Estimates from a network trained on simulations for known or invented materials:

| compound | theory | remark | result |
|---|---|---|---|
| In0.1875Ga0.8125As0.6875P0.3125/In0.625Ga0.375P on GaAs(001) | ML-HSE06 + SOC | this method failed a lab check | conduction-band edge of In0.625Ga0.375P above that of In0.1875Ga0.8125As0.6875P0.3125 0.04 eV |
| In0.875Al0.125As0.9375P0.0625/In0.125Ga0.875As on In0.5Al0.5As(001) | ML-HSE06 + SOC | this method failed a lab check | conduction-band edge of In0.125Ga0.875As above that of In0.875Al0.125As0.9375P0.0625 0.09 eV |
| InGaAs (In content 31.25%)–AlGaAs (Al content 68.75%) heterointerface, coherently strained to (001)-oriented InP | ML-HSE06 + SOC | this method failed a lab check | conduction-band edge of Al0.6875Ga0.3125As above that of In0.3125Ga0.6875As 0.69 eV |
| Al0.5625Ga0.4375As0.6875P0.3125–aluminum arsenide heterointerface, coherently strained to (110)-oriented GaAs | ML-HSE06 + SOC | this method failed a lab check | conduction-band edge of AlAs above that of Al0.5625Ga0.4375As0.6875P0.3125 -0.15 eV |
| AlAs0.25P0.75/GaAs0.8125P0.1875 on GaP(001) | ML-HSE06 + SOC | this method failed a lab check | conduction-band edge of GaAs0.8125P0.1875 above that of AlAs0.25P0.75 0.58 eV |
| indium antimonide–In0.375Al0.625As0.6875Sb0.3125 heterointerface, coherently strained to (001)-oriented GaAs | ML-HSE06 + SOC | this method failed a lab check | conduction-band edge of In0.375Al0.625As0.6875Sb0.3125 above that of InSb 0.54 eV |
| Al0.125Ga0.875As0.75P0.25–MgSTe (Te content 6.25%) heterointerface, coherently strained to (001)-oriented GaAs0.3125Sb0.6875 | ML-HSE06 + SOC | this method failed a lab check | conduction-band edge of MgS0.9375Te0.0625 above that of Al0.125Ga0.875As0.75P0.25 0.73 eV |
| In0.25Ga0.75As0.25Sb0.75/In0.75Al0.25As0.875P0.125 on InP(001) | ML-HSE06 + SOC | this method failed a lab check | conduction-band edge of In0.75Al0.25As0.875P0.125 above that of In0.25Ga0.75As0.25Sb0.75 -0.30 eV |
| SiGe (Ge content 87.5%)–germanium heterointerface, coherently strained to (001)-oriented InAs0.5P0.5 | ML-HSE06 + SOC | this method failed a lab check | conduction-band edge of Ge above that of Si0.125Ge0.875 -0.03 eV |
| HgSe0.375Te0.625/Al0.125Ga0.875Sb on InAs0.9375P0.0625(110) | ML-HSE06 + SOC | this method failed a lab check | conduction-band edge of Al0.125Ga0.875Sb above that of HgSe0.375Te0.625 1.01 eV |
| In0.9375Ga0.0625Sb/Zn0.375Cd0.5625Mg0.0625Te on GaSb(110) | ML-HSE06 + SOC | this method failed a lab check | conduction-band edge of Zn0.375Cd0.5625Mg0.0625Te above that of In0.9375Ga0.0625Sb 0.51 eV |
| GaAs0.25Sb0.75/Al0.3125Ga0.6875As0.4375Sb0.5625 on InP(001) | ML-HSE06 + SOC | this method failed a lab check | conduction-band edge of Al0.3125Ga0.6875As0.4375Sb0.5625 above that of GaAs0.25Sb0.75 0.15 eV |